Approximate values from a learned model for materials that may not exist.

Within ML-HSE06, a (10-1)-oriented triclinic C18H14O2 surface (space group No. 2) (from the bulk band edges) is found to have an E_vac − E_VBM of 5.61 eV. Within ML-r2SCAN, the (214) surface of Sr3Zn5Sn2Sb3As7 (space group P-1) (from the bulk band edges) is found to have an E_vac − E_VBM of 4.03 eV. Within ML-HSE06, a (110)-oriented orthorhombic Ag3PS4 surface (space group No. 31) (from the bulk band edges) is found to have an E_vac − E_VBM of 5.98 eV. a (100)-oriented monoclinic AgInB4Te8 surface (space group No. 5) (from the bulk band edges) was studied in ML-HSE06, where its E_vac − E_VBM equals 5.11 eV. Within ML-r²SCAN+rVV10, the (110) surface of CdSe (space group F-43m) (from the bulk band edges) is found to have an E_vac − E_VBM of 5.98 eV. a (001)-oriented monoclinic Na5Al2Cd10Ga3Se20 surface (space group No. 6) (from the bulk band edges) was studied in ML-r²SCAN+rVV10, where its E_vac − E_VBM equals 5.24 eV. The (100) surface of AuSbS (space group P21/c) (from the bulk band edges) was studied in ML-HSE06, where its E_vac − E_VBM equals 5.20 eV. a (10-10)-oriented hexagonal La3AgSnSe7 surface (space group No. 173) (from the bulk band edges) was studied in ML-HSE06, where its E_vac − E_VBM equals 5.78 eV. a (103)-oriented tetragonal CsCd4As3 surface (space group No. 123) (from the bulk band edges) was studied in ML-r²SCAN+rVV10, where its E_vac − E_VBM equals 3.94 eV. Within ML-r²SCAN+U, a (11-1)-oriented monoclinic CaMoF5 surface (space group No. 15) (from the bulk band edges) is found to have an E_vac − E_VBM of 6.19 eV. a (10-10)-oriented hexagonal LaNiO3 surface (space group No. 185) (from the bulk band edges) was studied in ML-HSE06, where its E_vac − E_VBM equals 5.17 eV. The (301) surface of La2CdS4 (space group I-42d) (from the bulk band edges) was studied in ML-r²SCAN+rVV10, where its E_vac − E_VBM equals 5.54 eV. a (112)-oriented tetragonal TiO2 surface (space group No. 141) (from the bulk band edges) was studied in ML-HSE06, where its E_vac − E_VBM equals 8.43 eV. a (110)-oriented antifluorite Na2O surface (from the bulk band edges) was studied in ML-r2SCAN, where its E_vac − E_VBM equals 3.78 eV. a (10-10)-oriented hexagonal RbCoCl3 surface (space group No. 194) (from the bulk band edges) was studied in ML-r²SCAN+U, where its E_vac − E_VBM equals 6.14 eV. The (100) surface of BaAgSeF (space group P4/nmm) (from the bulk band edges) was studied in ML-r²SCAN+rVV10, where its E_vac − E_VBM equals 4.16 eV. Within ML-HSE06, a (001) slab of triclinic Gd3WO6(BO3) (space group No. 2) (from the bulk band edges) is found to have an E_vac − E_VBM of 7.60 eV. The (100) surface of Sr3Sn2S7 (space group I4/mmm) (from the bulk band edges) was studied in ML-r²SCAN+rVV10, where its E_vac − E_VBM equals 5.24 eV. Within ML-HSE06, a (010)-oriented monoclinic Cs7SbTe2 surface (space group No. 11) (from the bulk band edges) is found to have an E_vac − E_VBM of 2.17 eV. Within ML-r²SCAN+rVV10, a (110)-oriented tetragonal Sr4BiSbTe surface (space group No. 107) (from the bulk band edges) is found to have an E_vac − E_VBM of 2.93 eV. Within ML-r²SCAN+rVV10, a (001)-oriented orthorhombic CaAuYTe3 surface (space group No. 63) (from the bulk band edges) is found to have an E_vac − E_VBM of 4.91 eV. Within ML-HSE06, a (31-1)-oriented monoclinic K2RbZr3Ag3Te9 surface (space group No. 12) (from the bulk band edges) is found to have an E_vac − E_VBM of 4.51 eV. a (01-12)-oriented rhombohedral Sn2La2ZnW2O12 surface (space group No. 148) (from the bulk band edges) was studied in ML-r2SCAN, where its E_vac − E_VBM equals 5.24 eV. a (101)-oriented tetragonal Sr2NiN2 surface (space group No. 139) (from the bulk band edges) was studied in ML-HSE06, where its E_vac − E_VBM equals 2.62 eV.